## glassy Al₀.₆₄La₀.₁₉Ti₀.₁₇O₁.₅₈
ML-r2SCAN+rVV10 results
remark: a learned potential made the glass
formation energy: -3.38 eV/atom